Estimated by a model fitted to DFT

Within ML-estimated HSE, the Re_{Ga}-S_{O} associate in β-gallium oxide (C2/m) is found to have a pairing energy (energy cost of separating the pair) for neutral pair from neutral constituents of 0.09 eV.

Within estimated HSE, the Li_{Zr}-Ta_{Zr} associate in monoclinic zirconia (P21/c) is found to have a pairing energy (energy cost of separating the pair) for neutral pair from neutral constituents of 3.84 eV.

The Au_{C}-Cl_{Si} associate in 4H-silicon carbide was studied in surrogate HSE, where its pairing energy (energy cost of separating the pair) for Au_{C}[-] + Cl_{Si}[+] ⇌ (Au_{C}-Cl_{Si})[0] equals 3.38 eV.

Si on Hf's site next to interstitial Cr in monoclinic HfO2 (P21/c) was studied in ML-predicted HSE, where its pairing energy (energy cost of separating the pair) for Si_{Hf}[-] + Cr_{i}[-] ⇌ (Si_{Hf}-Cr_{i})[2-] equals 1.48 eV.

The Ga_{Al}-Sb_{Al} associate in corundum (alumina) was studied in ML-predicted HSE, where its pairing energy (energy cost of separating the pair) for neutral pair from neutral constituents equals 0.11 eV.

Within ML-estimated HSE, Cu on B's site next to Zr on B's site in cubic BN is found to have a pairing energy (energy cost of separating the pair) for neutral pair from neutral constituents of 4.71 eV.

The Sn_{In}-Li_{i} associate in CuAu-I ordered In0.5Ga0.5As (ordered alloy) was studied in ML-predicted HSE, where its pairing energy (energy cost of separating the pair) for Sn_{In}[+] + Li_{i}[+] ⇌ (Sn_{In}-Li_{i})[2+] equals -0.35 eV.

Within ML-predicted HSE, the Cl_{N}-V_{N} associate in hexagonal gallium nitride is found to have a pairing energy (energy cost of separating the pair) for Fermi energy at the valence band edge of -1.43 eV.

The Fe_{Ga}-Cl_{i} associate in zinc blende gallium arsenide (F-43m) was studied in ML-HSE, where its pairing energy (energy cost of separating the pair) for Fe_{Ga}[-] + Cl_{i}[-] ⇌ (Fe_{Ga}-Cl_{i})[2-] equals 0.14 eV.

Within ML-HSE, the Ge_{In}-S_{O} associate in bixbyite indium oxide (Ia-3) is found to have a pairing energy (energy cost of separating the pair) for Ge_{In}[+] + S_{O}[2+] ⇌ (Ge_{In}-S_{O})[3+] of -0.08 eV.

The Mg_{Zn}-Mg_{Zn} associate in wurtzite zinc oxide was studied in estimated HSE, where its pairing energy (energy cost of separating the pair) for Mg_{Zn}[0] + Mg_{Zn}[0] ⇌ (Mg_{Zn}-Mg_{Zn})[0] equals -0.01 eV.

The W_{Al}-C_{i} associate in wurtzite aluminum nitride was studied in ML-predicted HSE, where its pairing energy (energy cost of separating the pair) for Fermi energy at mid-gap equals 2.25 eV.

Within ML-predicted HSE, Se on P's site next to Zn on Ga's site in zinc-blende GaP (F-43m) is found to have a pairing energy (energy cost of separating the pair) for Se_{P}[+] + Zn_{Ga}[-] ⇌ (Se_{P}-Zn_{Ga})[0] of 0.59 eV.

The As_{O}-Mn_{Ga} associate in IGZO (P2/m) (ordered alloy) was studied in ML-predicted HSE, where its pairing energy (energy cost of separating the pair) for As_{O}[4+] + Mn_{Ga}[+] ⇌ (As_{O}-Mn_{Ga})[5+] equals 0.5 eV.

Interstitial Co next to interstitial F in HfZrO4 (Pc) (an ordered alloy) was studied in ML-predicted HSE, where its pairing energy (energy cost of separating the pair) for Co_{i}[-] + F_{i}[-] ⇌ (Co_{i}-F_{i})[2-] equals 0.31 eV.

Within estimated HSE, the Cl_{i}-Cu_{i} associate in diamond cubic silicon is found to have a pairing energy (energy cost of separating the pair) for neutral pair from neutral constituents of 0.88 eV.

The Zr_{Ge}-Co_{i} associate in alpha-germanium was studied in ML-predicted HSE, where its pairing energy (energy cost of separating the pair) for Zr_{Ge}[0] + Co_{i}[+] ⇌ (Zr_{Ge}-Co_{i})[+] equals 0.25 eV.

Within surrogate HSE, the As_{Si}-N_{i} associate in α-quartz silica (P3221) is found to have a pairing energy (energy cost of separating the pair) for As_{Si}[+] + N_{i}[2+] ⇌ (As_{Si}-N_{i})[3+] of -2.21 eV.